Estimated by a model fitted to DFT

With ML-r²SCAN+rVV10, we obtain for the Cmcm ZrGe2(010)/F-43m AlP(110) interface (remark: this method failed a lab check: work of separation) an ideal work of separation (W_sep) of 1.78 J/m^2.
Calculations on Fd-3m HfMo2(111) on Fd-3m YRh2(111) with ML-r²SCAN+rVV10 yield an ideal work of separation (W_sep) of 5.67 J/m^2.
With ML-r²SCAN+rVV10, we obtain for the Pm-3m VTc(110)/Imma Zn2SnO4(001) [spinel (100)] interface (remark: this method failed a lab check: work of separation) an ideal work of separation (W_sep) of 2.24 J/m^2.
Calculations on the Pm-3n Nb3Ge(100)/F-43m GaAs(110) interface with ML-r²SCAN+rVV10 (remark: this method failed a lab check: work of separation) yield an ideal work of separation (W_sep) of 2.45 J/m^2.
With ML-r²SCAN+rVV10, we obtain for the Fm-3m NbN(100)/Im-3m Na(110) interface an ideal work of separation (W_sep) of 0.72 J/m^2.
Calculations on the P-3m1 ZrTe2(0001)/P6_3/mmc WS2(0001) interface with ML-r²SCAN+rVV10 (remark: this method failed a lab check: work of separation) yield an ideal work of separation (W_sep) of 0.26 J/m^2.
With ML-r²SCAN+rVV10, we obtain for I-42d AgInS2(110) on Fm-3m GeTe(100) an ideal work of separation (W_sep) of 0.61 J/m^2.
Calculations on the P6_3/mmc GaS(0001)/R-3 La4Ti3O12(01-12) interface with ML-r²SCAN+rVV10 yield an ideal work of separation (W_sep) of 0.36 J/m^2.
With ML-r²SCAN+rVV10, we obtain for the Pnnm Zr2Se(010)/Pm-3n Nb3Pt(111) interface an ideal work of separation (W_sep) of 3.67 J/m^2.
Calculations on Cmcm HfGe2(010) on P42/ncm AuBr(001) with ML-r²SCAN+rVV10 (remark: this method failed a lab check: work of separation) yield an ideal work of separation (W_sep) of 0.75 J/m^2.
With ML-r²SCAN+rVV10, we obtain for P-3m1 Ni2In3(0001) on P63/mmc WS2(0001) (remark: this method failed a lab check: work of separation) an ideal work of separation (W_sep) of 0.46 J/m^2.
With ML-r²SCAN+rVV10, we obtain for the P4/nmm PaAs2(001)/Pnma CaSnO3(010) interface (remark: this method failed a lab check: work of separation) an ideal work of separation (W_sep) of 2.2 J/m^2.
With ML-r²SCAN+rVV10, we obtain for the Fm-3m Co(100)/P6_3mc GaN(10-10) interface (remark: this method failed a lab check: work of separation) an ideal work of separation (W_sep) of 2.39 J/m^2.
Calculations on the P6/mmm YbSi2(11-20)/F-43m GaAs(111)A interface with ML-r²SCAN+rVV10 (remark: this method failed a lab check: work of separation) yield an ideal work of separation (W_sep) of 1.5 J/m^2.
Calculations on Fd-3m Bi2Ru2O7(111) on P63/mmc Pr(0001) with ML-r²SCAN+rVV10 yield an ideal work of separation (W_sep) of 4.62 J/m^2.
Calculations on I4mm BaSrTi2O6(110) [perovskite (100)] on P4/nmm LaOF(001) with ML-r²SCAN+rVV10 yield an ideal work of separation (W_sep) of 2.02 J/m^2.
With ML-r²SCAN+rVV10, we obtain for the Pnma Cr3C2(001)/P6_3/mcm Zr5Ge3(10-10) interface an ideal work of separation (W_sep) of 4.2 J/m^2.
Calculations on P-3m1 Ni2In3(01-11) on Fm-3m Cu(111) with ML-r²SCAN+rVV10 yield an ideal work of separation (W_sep) of 2.39 J/m^2.
Calculations on the P-1 Bi4O7(010)/Fm-3m Na2S(111) interface with ML-r²SCAN+rVV10 yield an ideal work of separation (W_sep) of 1.01 J/m^2.
Calculations on I4/mmm MoSi2(001) on Pm-3m CsHgF3(110) with ML-r²SCAN+rVV10 (remark: this method failed a lab check: work of separation) yield an ideal work of separation (W_sep) of 2.58 J/m^2.
With ML-r²SCAN+rVV10, we obtain for the Fm-3m Li2S(110)/Fm-3m SrF2(110) interface an ideal work of separation (W_sep) of 0.89 J/m^2.
With ML-r²SCAN+rVV10, we obtain for the Pnma PtGe(011)/R-3m NaYS2(0001) interface (remark: this method failed a lab check: work of separation) an ideal work of separation (W_sep) of 0.48 J/m^2.
Calculations on the R-3m Sb(0001)/P3_121 IrGe4(10-10) interface with ML-r²SCAN+rVV10 yield an ideal work of separation (W_sep) of 0.86 J/m^2.
Calculations on Fe(110) on Hf-ended HfB2(0001) (aluminium diboride structure) with ML-r²SCAN+rVV10 (remark: this method has passed no lab check, and failed one on pairs that react) yield a separation work of 4.87 J/m^2.
Calculations on Fm-3m HoS(100) on I4/m Ba2CaWO6(001) with ML-r²SCAN+rVV10 (remark: this method failed a lab check: work of separation) yield an ideal work of separation (W_sep) of 1.3 J/m^2.
Calculations on Ta(110) on rock salt-type NbN(110) with ML-r²SCAN+rVV10 (remark: this method has passed no lab check, and failed one on pairs that react) yield a separation work of 4.19 J/m^2.
Calculations on the Fd-3m Pd13Te3(100)/Fm-3m CaSe(100) interface with ML-r²SCAN+rVV10 (remark: this method failed a lab check: work of separation) yield an ideal work of separation (W_sep) of 1.31 J/m^2.
Calculations on the Fd-3m LaPt2(111)/P-3m1 Ge2Sb2Te5(0001) interface with ML-r²SCAN+rVV10 (remark: this method failed a lab check: work of separation) yield an ideal work of separation (W_sep) of 1.58 J/m^2.
Calculations on P21 HfZrO4(001) [ferroelectric hafnia (100)] on I41/a CaZnF4(001) with ML-r²SCAN+rVV10 yield an ideal work of separation (W_sep) of 2.19 J/m^2.
With ML-r²SCAN+rVV10, we obtain for Fm-3m Li2O(111) on P63mc AlN(11-20) an ideal work of separation (W_sep) of 1.37 J/m^2.
Calculations on Fm-3m Cu(111) on Pm-3m Mg3NF3(100) with ML-r²SCAN+rVV10 (remark: this method failed a lab check: work of separation) yield an ideal work of separation (W_sep) of 1.18 J/m^2.
With ML-r²SCAN+rVV10, we obtain for the P4/nmm HfSiS(001)/Fm-3m ScN(100) interface (remark: this method failed a lab check: work of separation) an ideal work of separation (W_sep) of 0.58 J/m^2.